Surrogate-model predictions

Calculations on Fm-3m BaSe(100) on I41/a CaZnF4(001) with ML-predicted r²SCAN+rVV10 yield an ideal work of separation of 0.56 J/m^2.

With ML-predicted r²SCAN+rVV10, we obtain for the V2AlC (0001)/SrAgP (10-12) interface (remark: this method failed a lab check: work of separation) an ideal work of separation of 2.57 J/m^2.